The following values are all machine-learning estimates of the named functional's results, rather than calculations or measurements. Some random noise has been added.

In the case of a vanadium interstitial paired with a tantalum interstitial in zinc-blende SiGe (ordered alloy structure), the complex binding energy (neutral defects, positive = bound) from ML-predicted HSE06 is 0.9 eV.
Entry for the Y(Ge)-Sr(Ge) associate in α-Ge: ML-predicted HSE06 pairing energy (neutral defects, isolated defects minus complex) = 2.3 eV.
Here the interstitial trapping energy (energy before capture minus energy after, neutral charge states throughout) for an interstitial Cu atom bound to a complex of one vacancy and three Al on adjoining lattice sites in Si is given by ML-predicted HSE06 as about 1.9 eV.
Using ML-predicted HSE06, we find that the binding energy Eb (positive means attraction) for neutral defects for Ba on Si's site next to interstitial H in diamond cubic Si (Fd-3m) is about 2.4 eV.
Within ML-predicted HSE06, the total vacancy-dopant binding energy for a single TeSb2V defect in silicon-I (remark: all defects neutral) comes to 5.7 eV.
Density functional theory with ML-predicted HSE06 puts the E_bind for neutral defects (isolated defects minus complex) for Cd on Ge's site next to interstitial Zn in zinc-blende SiGe (F-43m, an ordered alloy) at about 1.6 eV.
The short answer is that the ML-predicted HSE06 pair binding energy (energy released on pairing) for neutral defects for a substitutional Bi atom neighboring the Ag interstitial (Bi_{Si}–Agᵢ) in diamond cubic Si (Fd3̄m, no. 227) is about 0.06 eV.
According to ML-predicted HSE06, the binding energy of the added interstitial for a vacancy whose nearest neighbours include two Ge in Si-I with vanadium at an interstitial site attached (remark: all defects neutral) equals 3.28 eV.
Q: What is the ML-predicted HSE06 pairing energy (neutral pair from neutral constituents, energy released on pairing) for Be on Si's site next to interstitial Co in diamond cubic Si (Fd-3m)? A: about 2.1 eV.
In this work, the trap binding energy (last interstitial only, all species neutral, positive if trapped) for the complex formed when interstitial Zr joins a dopant-vacancy complex of composition Mg3V in diamond cubic Si at the ML-predicted HSE06 level is 2.46 eV.
The entry for a dopant-vacancy complex of composition Te3V in diamond cubic Si with the Ti_i defect attached records the ML-predicted HSE06 trap binding energy (last interstitial only, all species neutral, positive if trapped) as 1.31 eV.
Here the complex binding energy (positive means attraction) for neutral pair from neutral constituents for Sr on Si's site next to Ta on Si's site in diamond cubic Si (Fd-3m) is given by ML-predicted HSE06 as about 3.5 eV.
We consider the dopant-decorated vacancy NSi3V in diamond-cubic Ge (Fd-3m), for which the ML-predicted HSE06 total binding energy (energy released on assembling the neutral cluster from isolated neutral defects) is about 1.33 eV.
Using ML-predicted HSE06, we find that the binding energy of the complex (> 0 is attractive) for neutral pair from neutral constituents for Cd on Si's site next to Re on Si's site in zinc-blende SiGe (F-43m, an ordered alloy) is 0.29 eV.
The ML-predicted HSE06 value of the interstitial trapping energy (energy before capture minus energy after, neutral charge states throughout) for the Pt interstitial added to the dopant-decorated vacancy P2V in α-Ge is 4.1 eV.
Next is Pt on Si's site next to interstitial F in zinc-blende SiGe (F-43m, an ordered alloy), where ML-predicted HSE06 puts the E_b (energy cost of separating the pair) for neutral defects at about 1.0 eV.
The table lists the ML-predicted HSE06 binding energy (positive if they attract) (between neutral defects) for boron on a lattice site next to boron at an interstitial site in diamond-cubic germanium (No. 227) as about 2.22 eV.
Our ML-predicted HSE06 estimate of the binding energy E_b (neutral pair from neutral constituents, energy released on pairing) for Mg_Si-Hf_i in zinc-blende Si0.5Ge0.5 (long-range-ordered alloy) is 2.3 eV.
